* amorphous Ga0.57Zn0.32Al0.11O1.34: ML-r²SCAN+rVV10 (remark: a learned potential made the glass) ΔEf -2.0 eV/atom
* amorphous Si-H-C (36 at.% H and 4 at.% C, balance Si, 2.089 g/cc): ML-r²SCAN+rVV10 (remark: a learned potential made the glass) ΔEf 0.2 eV/atom
* amorphous Si0.84B0.11Sn0.05O1.94: ML-r²SCAN+rVV10 (remark: a learned potential made the glass) ΔEf -2.8 eV/atom
* amorphous As0.33S0.67: ML-r²SCAN+rVV10 (remark: a learned potential made the glass) ΔEf 0.0 eV/atom
* amorphous Si0.63Sr0.24Al0.13O1.695: ML-r²SCAN+rVV10 (remark: a learned potential made the glass) ΔEf -3.1 eV/atom
* amorphous Si69Mo31 oxynitride with 13% N: ML-r²SCAN+rVV10 (remark: a learned potential made the glass) ΔEf -2.5 eV/atom
* amorphous As18Te69Sb13: ML-r²SCAN+rVV10 (remark: a learned potential made the glass) ΔEf 0.1 eV/atom
* amorphous Ca0.24Si0.61N0.09H0.06 (2.433 g/cc): ML-r²SCAN+rVV10 (remark: a learned potential made the glass) ΔEf -0.3 eV/atom
* amorphous Ge61W18Si7S14: ML-r²SCAN+rVV10 (remark: a learned potential made the glass) ΔEf 0.1 eV/atom
* amorphous Ti0.83Ta0.13Si0.04O2.06: ML-r²SCAN+rVV10 (remark: a learned potential made the glass) ΔEf -3.2 eV/atom
* amorphous Ge13Sb8Se76Te3: ML-r²SCAN+rVV10 (remark: a learned potential made the glass) ΔEf -0.1 eV/atom
* amorphous Mg40Ta36Ba24 oxide: ML-r²SCAN+rVV10 (remark: a learned potential made the glass) ΔEf -3.1 eV/atom
* amorphous Hf0.56Al0.36Si0.08O1.82: ML-r²SCAN+rVV10 (remark: a learned potential made the glass) ΔEf -3.5 eV/atom
* amorphous Si0.53La0.47O1.765: ML-r²SCAN+rVV10 (remark: a learned potential made the glass) ΔEf -3.4 eV/atom
* amorphous Al0.56Zn0.34Ga0.1O1.33: ML-r²SCAN+rVV10 (remark: a learned potential made the glass) ΔEf -2.6 eV/atom
* amorphous In0.6Zn0.23Si0.1Sn0.07O1.47: ML-r²SCAN+rVV10 (remark: a learned potential made the glass) ΔEf -1.9 eV/atom
* amorphous In0.48Si0.42Ga0.1O1.71: ML-r²SCAN+rVV10 (remark: a learned potential made the glass) ΔEf -2.3 eV/atom
* amorphous W73H18N9 at 2.582 g/cm³: ML-r²SCAN+rVV10 (remark: a learned potential made the glass) ΔEf 0.4 eV/atom
* amorphous In0.4Al0.25Ti0.19Zr0.16O1.675: ML-r²SCAN+rVV10 (remark: a learned potential made the glass) ΔEf -2.8 eV/atom
* amorphous La0.36Al0.35Si0.2Hf0.09O1.645: ML-r²SCAN+rVV10 (remark: a learned potential made the glass) ΔEf -3.5 eV/atom
* amorphous Si0.28Sn0.27Sr0.26W0.19O1.93: ML-r²SCAN+rVV10 (remark: a learned potential made the glass) ΔEf -2.6 eV/atom
* amorphous CH (atomic ratio C:H = 40:60, 2.347 g/cc): ML-r²SCAN+rVV10 (remark: a learned potential made the glass) ΔEf 0.1 eV/atom
* amorphous boron yttrium silicon oxynitride (Y/(B+Y+Si) = 0.28, Si/(B+Y+Si) = 0.2, N/(N+O) = 0.5): ML-r²SCAN+rVV10 (remark: a learned potential made the glass) ΔEf -2.1 eV/atom
* amorphous Si65Co26B5O4 at 2.115 g/cm³: ML-r²SCAN+rVV10 (remark: a learned potential made the glass) ΔEf 0.0 eV/atom
* amorphous Sb82Hf13Zn5 oxide: ML-r²SCAN+rVV10 (remark: a learned potential made the glass) ΔEf -1.7 eV/atom
* amorphous Te0.37Bi0.33Si0.24Y0.06O1.805: ML-r²SCAN+rVV10 (remark: a learned potential made the glass) ΔEf -1.8 eV/atom
* amorphous La0.93Mg0.07O1.47: ML-r²SCAN+rVV10 (remark: a learned potential made the glass) ΔEf -3.6 eV/atom
* amorphous Al56Bi30B14 oxide: ML-r²SCAN+rVV10 (remark: a learned potential made the glass) ΔEf -2.5 eV/atom
* amorphous Al0.69Zr0.31O1.655: ML-r²SCAN+rVV10 (remark: a learned potential made the glass) ΔEf -3.4 eV/atom
* amorphous In0.56Sn0.22Ga0.13P0.09O1.7: ML-r²SCAN+rVV10 (remark: a learned potential made the glass) ΔEf -1.9 eV/atom
* amorphous Ta72Ti20Se8 oxide: ML-r²SCAN+rVV10 (remark: a learned potential made the glass) ΔEf -2.9 eV/atom
* amorphous silicon aluminum yttrium oxynitride (Al/(Si+Al+Y) = 0.48, Y/(Si+Al+Y) = 0.03, N/(N+O) = 0.5): ML-r²SCAN+rVV10 (remark: a learned potential made the glass) ΔEf -2.1 eV/atom